Surrogate-model predictions

surrogate r2SCAN+rVV10 gives the trigonal Ni2In3(10-10)/orthorhombic Ca3VN3(010) interface (remark: this method failed a lab check: work of separation) a separation work of 1.34 J/m².

surrogate r2SCAN+rVV10 gives the tetragonal yttrium tetraboride (001)/tetragonal tungsten disilicide (001) interface a separation work of 3.27 J/m².

surrogate r2SCAN+rVV10 gives the CsCl-type NdCd(100)/cubic ytterbium(100) interface a separation work of 1.98 J/m².

surrogate r2SCAN+rVV10 predicts that Pnma PdSi(111) on P63/mmc Hf(0001) has a separation work of 4.06 J/m².

surrogate r2SCAN+rVV10 gives the hexagonal technetium(0001)/tetragonal tungsten disilicide (101) interface a separation work of 4.32 J/m².

surrogate r2SCAN+rVV10 gives Fd-3m HfW2(100) on Im-3m Mo(111) a separation work of 5.08 J/m².

surrogate r2SCAN+rVV10 predicts that the monoclinic Pd5B2(100)/orthorhombic lanthanum gallate (110) interface (remark: this method failed a lab check: work of separation) has a separation work of 1.28 J/m².

surrogate r2SCAN+rVV10 predicts that the monoclinic Co2Al9(001)/cubic rubidium calcium fluoride (110) interface (remark: this method failed a lab check: work of separation) has a separation work of 0.9 J/m².

surrogate r2SCAN+rVV10 predicts that the monoclinic lead sesquioxide (10-1)/hexagonal molybdenum disulfide (0001) interface has a separation work of 0.37 J/m².

surrogate r2SCAN+rVV10 gives the bcc lithium(110)/cubic TiPtGe(110) interface (remark: this method failed a lab check: work of separation) a separation work of 2.28 J/m².

surrogate r2SCAN+rVV10 predicts that P-62m TaN(10-10) on Cmcm Hf3AlN(001) has a separation work of 4.22 J/m².

surrogate r2SCAN+rVV10 gives the orthorhombic strontium pyroniobate (010)/cubic potassium zinc fluoride (110) interface a separation work of 0.81 J/m².